Estimates, from a fitted model

SrCu3Zr4O12 datasheet
ML-estimated Vickers hardness (typ.): 12 GPa
AsCeSi2 datasheet
ML-estimated Vickers hardness (typ.): 4.3 GPa